Estimated by a model fitted to DFT

zinc blende gallium(III) arsenide, diffusion of interstitial Ni, charge state +2 / ML-r2SCAN / migration barrier: 0.6 eV
ferroelectric orthorhombic hafnium dioxide, complex of an Ag dopant on a Hf site and a Hf antisite on the O site / ML-predicted HSE06 / E_b ((Ag_{Hf}-Hf_{O})••• from Ag_{Hf}′′′ + Hf_{O}••••••, > 0 is attractive): 4.51 eV
β-gallia in C2/m, complex of a Cl dopant on an O site and a C interstitial / surrogate HSE06 / E_b ((Cl_{O}-Cᵢ)••• from Cl_{O}• + Cᵢ••, > 0 is attractive): -1 eV
anatase titania, diffusion of interstitial Y, charge state +3 / ML-r2SCAN / migration barrier: 1.31 eV
α-aluminium oxide in R-3c, complex of a Sb dopant on an Al site and a Ti dopant on an Al site / ML-estimated HSE06 (remark: shallow levels aren't counted) / triple donor level (+2/+3) below E_c: 4.97 eV
monoclinic ordered Hf₀.₅Zr₀.₅O₂ in Pc, complex of a Li dopant on a Hf site and an Y dopant on a Hf site, alloy in an ordered configuration / ML-predicted HSE06 (remark: shallow levels aren't counted) / acceptor level (−1/0) above E_v: 1.1 eV
wurtzite gallium(III) nitride, complex of a Cl dopant on a N site and an In dopant on a Ga site / estimated HSE06 / E_b (neutral defects, > 0 is attractive): 0.25 eV
cubic CaF₂ (calcium fluoride) in Fm-3m, complex of a Cd dopant on a Ca site and a H interstitial / ML-HSE06 / E_b (neutral defects, > 0 is attractive): 0.3 eV
monoclinic InGaZnO₄ (IGZO) in P2/m, complex of an As dopant on a Ga site and an Y dopant on a Zn site, alloy in an ordered configuration / ML-estimated HSE06 (remark: shallow levels aren't counted) / transition level (+1/+3) above E_v: 2.35 eV
bixbyite indium sesquioxide, complex of a Fe dopant on an In site and a S dopant on an O site / ML-predicted HSE06 / E_b ((Fe_{In}-S_{O})•• from Fe_{In}× + S_{O}••, > 0 is attractive): 0.63 eV
2H-tungsten diselenide, complex of a Li dopant on a W site and an O interstitial / ML-estimated HSE06 (remark: shallow levels aren't counted) / triple acceptor level (−3/−2) above E_v: 1.29 eV
alpha-quartz silicon dioxide in P3₂21, complex of a F interstitial and a K interstitial / surrogate HSE06 (remark: shallow levels aren't counted) / transition level (−2/0) above E_v: 7.41 eV
zinc blende ZnS, diffusion of Zn-site La via Zn vacancies, charge state -1 / ML-r2SCAN / migration barrier: 1.92 eV
BN in F-43m, Ba on B's site next to La on B's site / estimated HSE06 / E_b ((Ba_{B}-La_{B})•• from Ba_{B}• + La_{B}•, > 0 is attractive): 1.19 eV
rutile germanium oxide in P4₂/mnm, complex of a La dopant on a Ge site and a Cl interstitial / ML-estimated HSE06 (remark: shallow levels aren't counted) / donor level (0/+1) above E_v: 0.78 eV
4H-silicon carbide in P6₃mc, complex of a Bi dopant on a Si site and a Cl dopant on a C site / ML-HSE06 (remark: shallow levels aren't counted) / donor level (0/+1) above E_v: 2.42 eV